CaLaAsS (R3m), (01$\bar{1}$5) surface plane | ML-r2SCAN+rVV10 | ionization potential 3.99 eV
P3121 BeF2(10-11) on Pnna GeAsSe(001) | ML-r2SCAN+rVV10 with HSE06 band edges | hole barrier from BeF$_{2}$ into GeAsSe -5.75 eV
amorphous Ge17S6Se66Te11 | ML-r²SCAN (remark: a learned potential made the glass) | static relative permittivity ε$_{r}$ 9.6
trigonal MgAl$_{2}$C$_{2}$ (0001) grown on hexagonal GaN (10$\bar{1}$0) | ML-r2SCAN+rVV10 with HSE06 band edges | hole barrier from MgAl$_{2}$C$_{2}$ into GaN 1.55 eV
crystalline W$_{3}$TiC$_{4}$ deposited on a-Al$_{2}$O$_{3}$, with 4.5 interfacial O atoms per nm² | ML-r²SCAN (remark: a learned potential made the glass) | work of separation W$_{sep}$ without relaxation 2.24 J m⁻²
OsRu deposited on a-HfSiO$_{4}$ | ML-r²SCAN (remark: a learned potential made the glass) | work of separation W$_{sep}$ without relaxation 1.12 J m⁻²
amorphous ZnO–In$_{2}$O$_{3}$–SnO$_{2}$ (43.4 mol% ZnO, 20.5 mol% In$_{2}$O$_{3}$, 36.1 mol% SnO$_{2}$) | ML-r2SCAN+rVV10 (remark: a learned potential made the glass) | gravimetric density 6.46 g/cc
Al$_{0.6875}$Ga$_{0.3125}$As$_{0.875}$Sb$_{0.125}$/AlAsP (6.25% P) heterostructure grown on GaAs(001) | ML-HSE06 + spin-orbit coupling (remark: this method failed a lab check) | electron barrier from Al$_{0.6875}$Ga$_{0.3125}$As$_{0.875}$Sb$_{0.125}$ into AlAs$_{0.9375}$P$_{0.0625}$ -0.16 eV
BaNiO3(10-10) [P63/mmc] covered by Zn2SnO4(011) [Imma] [spinel (111)] | ML-r2SCAN+rVV10 with HSE06 band edges | hole barrier from Zn$_{2}$SnO$_{4}$ into BaNiO$_{3}$ 0.62 eV
Im-3m Ta(110) on Cmcm HfTe5(010) | ML-r2SCAN+rVV10 (remark: this method failed a lab check) | work of separation 1.85 J m⁻²
Y$_{2}$ZnIn (Fm$\bar{3}$m) | ML-r²SCAN | ω$_{p}$ 3.25 eV
Au(111) on ScPO4(100) (zircon structure) | ML-r2SCAN+rVV10 with HSE06 band edges | Φ$_{Bn}$ 2.59 eV
WRhIr2 (P4/mmm), (100) surface | ML-r²SCAN | workfunction 4.72 eV
Dy$_{20}$Ge$_{6}$As$_{9}$ (Cmmm) | ML-r²SCAN | ω$_{p}$ 1.69 eV
Hf$_{3}$Ru deposited on a-ZrO$_{2}$, with 7 interfacial O atoms per nm² | ML-r²SCAN (remark: a learned potential made the glass; this method failed a lab check) | gate electrode EWF 3.55 eV
Ca$_{2}$N/InP (001) interface | ML-r2SCAN with HSE06 band edges (remark: this method failed a lab check) | Φ$_{Bn}$ 0.06 eV
Mg$_{2}$Ni$_{2}$Ca (P4/mbm) | ML-r²SCAN | ω$_{p}$ 3.81 eV
YRh$_{5}$/ZnSe (001) interface | ML-r2SCAN with HSE06 band edges (remark: this method failed a lab check) | Φ$_{Bn}$ 0.93 eV
crystalline Nb3Cr on amorphous HfO2 with 7 O/nm² between them | ML-r²SCAN (remark: a learned potential made the glass; this method failed a lab check) | gate electrode EWF 4.12 eV
CuLa$_{3}$In$_{4}$O$_{12}$ (Cm) | ML-r2SCAN+rVV10 | estimated E$_{g}$ 0.93 eV
CaZn$_{3}$S$_{4}$ (P3m1), (21$\bar{3}$0) surface plane | ML-r²SCAN | E$_{surf}$ 0.45 J m⁻²
Ba$_{2}$CuAuAl$_{2}$ (P$\bar{6}$m2), (11$\bar{2}$0) surface plane | ML-r2SCAN+rVV10 | E$_{surf}$ 0.77 J m⁻²
Hf$_{6}$Zr$_{3}$Sc$_{27}$Al$_{13}$Zn$_{3}$ (Pmn2$_{1}$) | ML-r²SCAN | shear elastic modulus 51 GPa
Ba3Sr9Al2Ag (R-3m), (0001) surface | ML-r²SCAN | workfunction 2.51 eV